Machine-learning estimates, not calculations

| compound | theory | work of separation [J/m²] |
|---|---|---|
| hexagonal LiPd(10-11) deposited on rhombohedral Y$_2$C(0001) | estimated r2SCAN+rVV10 | 2.2 |
| orthorhombic ThS$_2$(100) deposited on cubic PbS(110) | estimated r2SCAN+rVV10 | 0.4 |